Neural-network predictions for materials that may not exist (not calculations).

With ML-r2SCAN+U, we obtain for NiZnK₂F₆ (Fm3̄m) (remark: without LO-TO splitting) a highest Γ-point phonon frequency of 528 cm-1.
Calculations on ordered Al₁.₇₅Ga₀.₂₅TeSe₄ (Iba2) with ML-r2SCAN+rVV10 (remark: without LO-TO splitting) yield a highest Γ-point phonon frequency of 434 cm-1.
With ML-r²SCAN, we obtain for CeSr₆O₈ (Fm3̄m) (remark: without LO-TO splitting) a highest Γ-point phonon frequency of 516 cm-1.
With ML-r²SCAN, we obtain for Bi₃Ti₈SmLi (P6₃/mcm) (remark: without LO-TO splitting) a highest Γ-point phonon frequency of 330 cm-1.